Estimates for ideal, clean interfaces

Compound  Method  Remark  Work per unit area to separate the interface into two free surfaces [J/m2]
Cu(100) [Fm-3m] on top of Rb<sub>2</sub>SnCl<sub>6</sub>(111) [Fm-3m]  ML-estimated r2SCAN+rVV10  this method failed a lab check: work of separation  0.97
Li(110) [Im-3m] on top of LiAlSi(110) [F-43m]  ML-estimated r2SCAN+rVV10  this method failed a lab check: work of separation  1.36
PtCoO<sub>2</sub>(11-20) [R-3m] on top of CoGa(110) [Pm-3m]  ML-estimated r2SCAN+rVV10  -  2.54
TaIrTe<sub>4</sub>(001) [Pmn2<sub>1</sub>] on top of HfSe<sub>2</sub>(0001) [P-3m1]  ML-estimated r2SCAN+rVV10  this method failed a lab check: work of separation  0.28
ScPd<sub>3</sub>(111) [Pm-3m] on top of Pt<sub>2</sub>Si(112) [I4/mmm]  ML-estimated r2SCAN+rVV10  -  3.31
PtGe(001) [Pnma] on top of Hf(0001) [P6<sub>3</sub>/mmc]  ML-estimated r2SCAN+rVV10  -  3.85
In(001) [I4/mmm] on top of YPtSb(100) [F-43m]  ML-estimated r2SCAN+rVV10  this method failed a lab check: work of separation  1.6
Mo<sub>3</sub>Ge(111) [Pm-3n] on top of Co<sub>2</sub>FeAl(111) [Fm-3m]  ML-estimated r2SCAN+rVV10  -  5.33